Sc3In on top of GaSb(110) / ML-DFT (r2SCAN) / interface energy -0.86 J/m²
I41/a HfGeO4(112) on F-43m GaP(111)A, fit 2 / ML-r2SCAN+rVV10 with HSE06 band edges / valence offset (film less substrate) -3.07 eV
FePaHfO6 [P-31c, #163] / ML-r2SCAN+U / mean electron mass 15.5 electron masses
LaTl2Bi2(021) slab [Cmcm, #63] / ML-RPBE / adsorption energy of H by RPBE 0.22 eV
Hf3Si2 on top of β-Ga2O3(100) / ML-r2SCAN with HSE06 band edges (remark: this method failed a lab check) / electron barrier 0.11 eV
Na3CuTa4O12(001) slab [P42/nmc, #137], from the bulk band edges / ML-hybrid DFT (HSE06) / ionization potential 4.90 eV
bilayer of B2S2O9 / ML-r2SCAN+rVV10 (remark: this method failed a lab check) / work of separation 0.239 J/m²
TeO2–Ta2O5–Nb2O5 glass (65.8 mol% TeO2, 26.8 mol% Ta2O5, 7.4 mol% Nb2O5) / ML-r2SCAN+rVV10 (remark: a learned potential made the glass) / formation energy -2.13 eV/atom
CuZn(110)/Hf-terminated SrHfO3(101) (orthorhombic perovskite structure) stack / ML-r2SCAN+rVV10 with HSE06 band edges / electron barrier 2.70 eV
SrRuGe3 [P63/mmc, #194] / ML-DFT (r2SCAN) / plasma frequency 2.78 eV
AgMg2BO4 [Pmn21] / ML-r2SCAN+rVV10 / shear modulus 54 GPa
amorphous As37Sn8Te55 / ML-r2SCAN+rVV10 (remark: a learned potential made the glass) / density 5.52 g/cm³
Ta2O5–Al2O3–Nb2O5–SrO glass (42.1 mol% Ta2O5, 31.8 mol% Al2O3, 13.1 mol% Nb2O5, 13.1 mol% SrO) / ML-r2SCAN+rVV10 (remark: a learned potential made the glass) / formation energy -3.09 eV/atom
amorphous Al2O3/Ni3Mn interface, with 4.5 interfacial O atoms per nm² / ML-DFT (r2SCAN) (remark: a learned potential made the glass) / unrelaxed work of separation 2.09 J/m²
R-3m RbErO2(0001) on P63/mmc BaNiO3(10-10) / ML-r2SCAN+rVV10 (remark: this method failed a lab check) / work of separation 0.63 J/m²
Si0.9Y0.06La0.04O0.35N1.06 glass / ML-r2SCAN with HSE06's shift (remark: a learned potential made the glass; this method failed a lab check) / predicted Tauc gap 4.61 eV
SrCaMgGe2O7 [P21, #4] / ML-DFT (r2SCAN) / static permittivity 10.2
Sr2CoH6 [Fm-3m] / ML-DFT (r2SCAN) / hole mass 7.0 m_e
SrMg2As2 [P-3m1, #164], aluminum on the magnesium site (Al_{Mg}) / ML-DD-RSH-CAM (remark: further charges may be stable) / transition level above valence band (+1/0) 2.13 eV
SrMgSn [P-62m, #189] / ML-DFT (r2SCAN) / predicted band gap 0.00 eV
HfO2–ZrO2–BaO glass (68 mol% HfO2, 19 mol% ZrO2, 13 mol% BaO) / ML-DFT (r2SCAN) (remark: a learned potential made the glass) / static dielectric constant 18.5
amorphous SiO2/HfO2 stack with a layer of tantalum oxide at a cation areal density of 3.6×10¹⁴ cm⁻² / ML-DFT (r2SCAN) (remark: a learned potential made the glass; this method failed a lab check; the HfO2 is largely crystalline) / threshold shift -0.220 V
Ga27Se73 glass (at.%) / ML-r2SCAN+D3 (remark: a learned potential made the glass) / predicted gap without tail states 1.39 eV
cubic Li2Se(110) contacted by hexagonal ScB2(0001) / ML-r2SCAN+rVV10 with HSE06 band edges (remark: this method failed a lab check) / electron barrier 0.93 eV
hafnium metal (Hf) [Im-3m, #229], dilute Cu solute / ML-DFT (r2SCAN) / heat of solution from its element 0.52 eV
Li2In2Si3CN8 [Fmm2, #42] / ML-DFT (r2SCAN) / mean electron mass 0.50 electron masses
amorphous Al49Sc35La16 oxide / ML-r2SCAN+rVV10 (remark: a learned potential made the glass) / density 4.05 g/cm³
trigonal Tm2O2S(0001)/orthorhombic HfGeTe4(010) / ML-r2SCAN+rVV10 (remark: this method failed a lab check) / work of separation 0.26 J/m²
CuAu14In [Amm2, #38] / ML-DFT (r2SCAN) / plasma frequency 6.92 eV
β-(Al0.75Ga0.25)2O3/β-AlIn0.5Ga0.5O3 heterojunction grown on β-Al1.25Ga0.75O3(001) / an ML model of a dielectric-dependent hybrid with spin–orbit coupling (remark: this method failed a lab check) / hole barrier from the first layer into the second -0.47 eV
TiIrMg [Pnma], (121) surface / ML-DFT (r2SCAN) / surface energy 1.57 J/m²
CaGa4 [I4/mmm], (103) surface / ML-r2SCAN+rVV10 / work function 4.04 eV